Compound, Space group, Theory, Result
triclinic Ba₂Ta₄Si₂Pb₅O₂₁, P1̄, ML-r2SCAN, optical dielectric constant calculated with r2SCAN 4.73
orthorhombic SrTaPdF₇, C222₁, ML-HSE06, clamped-ion dielectric permittivity ε(∞) 2.52
tetragonal BaSrHf₂N₄, P4mm, ML-r2SCAN, clamped-ion dielectric permittivity ε(∞) 6.43
orthorhombic YFeOF₃, C222, ML-HSE06, clamped-ion dielectric permittivity ε(∞) 2.72
orthorhombic CsNa₅Sb₂, Immm, ML-r2SCAN and r2SCAN+rVV10, clamped-ion dielectric permittivity ε(∞) 6.88
triclinic Ge₆Sb₃Te₁₄MoPb₃, P1̄, ML-r2SCAN, clamped-ion dielectric permittivity ε(∞) 20.4
monoclinic SrSe₂O₅, C2/c, ML-r2SCAN+rVV10 and HSE06, clamped-ion dielectric permittivity ε(∞) 3.11
triclinic Ta₃PO₁₀, P1, ML-r2SCAN, optical dielectric constant calculated with r2SCAN 4.35
CoInNbF6, I4/mmm, ML-HSE06, clamped-ion dielectric permittivity ε(∞) 2.72
tetragonal RbMnAs, P4/nmm, ML-HSE06, clamped-ion dielectric permittivity ε(∞) 6.69
orthorhombic PbGeO₄, Pmn2₁, ML-r2SCAN, optical dielectric constant calculated with r2SCAN 6.12
Bi14Se13S8, R-3, ML-r2SCAN, optical dielectric constant calculated with r2SCAN 14.4
orthorhombic BaPdP₂O₇, Pnma, ML-r2SCAN, optical dielectric constant calculated with r2SCAN 3.12
trigonal Rb₃DyV₂O₈, P3̄m1, ML-r2SCAN, clamped-ion dielectric permittivity ε(∞) 3.15
monoclinic TmCu₃I₃Cl₃, C2/m, ML-r2SCAN, clamped-ion dielectric permittivity ε(∞) 4.23
triclinic Li₃GeO₂(PO₄)₂, P1̄, ML-HSE06, clamped-ion dielectric permittivity ε(∞) 2.51
monoclinic Sr₂CrOsO₆, P2₁/m, ML-HSE06, clamped-ion dielectric permittivity ε(∞) 5.82
orthorhombic Ba₂LaVSe₆, Cmc2₁, ML-r2SCAN, clamped-ion dielectric permittivity ε(∞) 7.16
tetragonal ZrO(CO₃), I4̄m2, ML-r2SCAN, optical dielectric constant calculated with r2SCAN 3.51
orthorhombic CaMg₃O₄, Cmmm, ML-HSE06, clamped-ion dielectric permittivity ε(∞) 3.12
trigonal SrPdSO₆, P312, ML-HSE06, clamped-ion dielectric permittivity ε(∞) 4.28
triclinic Sr₄AlVO₈, P1̄, ML-r2SCAN, clamped-ion dielectric permittivity ε(∞) 3.70
BeAlZrN3, R-3c, ML-r2SCAN, clamped-ion dielectric permittivity ε(∞) 6.89
triclinic SbNbF₆, P1̄, ML-HSE06, clamped-ion dielectric permittivity ε(∞) 2.74
triclinic Cd₂Sb₂WO₁₀, P1̄, ML-r2SCAN, optical dielectric constant calculated with r2SCAN 4.47
hexagonal SrTiSi₃O₉, P6̄c2, ML-HSE06, clamped-ion dielectric permittivity ε(∞) 2.93
monoclinic MnYF₅, C2/c, ML-r2SCAN+U and HSE06, clamped-ion dielectric permittivity ε(∞) 2.16
orthorhombic PrLuNb₂O₈, Cmm2, "ML-HSE06, on the structure from r2SCAN+U", electronic contribution to the relative permittivity at the HSE06 level 4.47
rhombohedral ScSbO₃, R3̄, ML-HSE06, clamped-ion dielectric permittivity ε(∞) 3.90
rhombohedral ScAgTeS, R3̄m, ML-HSE06, clamped-ion dielectric permittivity ε(∞) 9.0
orthorhombic Ba₂MgS₃, Pnma, ML-HSE06, clamped-ion dielectric permittivity ε(∞) 4.47
triclinic Zr₇TiO₁₆, P1̄, ML-HSE06, clamped-ion dielectric permittivity ε(∞) 4.65